Machine-learning estimates, not calculations

4H-SiC, Sn_C-F_i pair by estimated HSE06 (remark: shallow levels aren't counted) → 0/-1 thermodynamic level below the CBM 1.77 eV
monoclinic ZrO2 (space group P21/c), complex of a Nb atom occupying a Zr site and a Si_O substitution by ML-HSE06 (remark: shallow levels aren't counted) → energy of the -1/-2 transition below the conduction band bottom 0.67 eV
silicon, nearest-neighbor pair of Sn at a Si site and an Ag_Si substitution by ML-predicted HSE06 (remark: shallow levels aren't counted) → transition level below conduction band (0/-1) 0.37 eV
rutile SnO2, nearest-neighbour configuration of the Al_Sn substitutional defect and B on the Sn sublattice by estimated HSE06 (remark: shallow levels aren't counted) → E_C − ε(+2/+1) 2.67 eV
zinc-blende gallium(III) arsenide, Ga antisite on the As site next to interstitial vanadium by ML-predicted HSE06 hybrid DFT (remark: shallow levels aren't counted) → transition level below conduction band (+1/0) 0.98 eV
β-Ga2O3 (space group C2/m), Cl at an O site paired with a Ta atom occupying a Ga site by ML-HSE06 (remark: shallow levels aren't counted) → +3/+2 level below the conduction band minimum 1.32 eV
HfO2 (space group Pca21), Hf_O-N_O complex by estimated HSE06 (remark: shallow levels aren't counted) → depth of the -1/-2 level below the CBM 0.92 eV
β-Si3N4, complex of substitutional Ga on the N sublattice and Re replacing a Si atom by ML-HSE06 (remark: shallow levels aren't counted) → charge transition level (+2/+1) below the conduction band minimum 4.4 eV